Machine-learning estimates, not calculations

{"compound": "rhombohedral MgTiO3(0001)/rocksaline MgMoN2(0001) stack", "method": "ML-predicted r²SCAN+rVV10", "work of separation (WoS) [J m-2]": 3}
{"compound": "P63/mmc Er(10-10) on I41md NbAs(001)", "method": "ML-predicted r²SCAN+rVV10", "work of separation (WoS) [J m-2]": 3.5}
{"compound": "ZnO(11−20) (wurtzite type)/Pt3Sn(111) interface", "method": "ML-predicted r²SCAN+rVV10", "remark": "this method failed a lab check: a work of adhesion's change between two substrates", "interfacial cleavage energy [J m-2]": 1.5}
{"compound": "cubic TmAu(110)/cubic C(100) stack", "method": "ML-predicted r²SCAN+rVV10", "remark": "this method failed a lab check: work of separation", "work of separation (WoS) [J m-2]": 2.9}